Surrogate-model predictions

Nb4O5(100)/NaCl(110) junction by ML-r2SCAN+rVV10 (remark: this method failed a lab check: work of separation) -> work of separation 0.98 J/m²